Neural-network predictions for possibly hypothetical materials

Compound  Symmetry  Functional  Visible transmittance T<sub>vis</sub> at a film thickness of 10 nm [%]
Cu<sub>6</sub>Si<sub>2</sub>Ag<sub>4</sub>Pb<sub>3</sub>  #119  ML-r2SCAN  23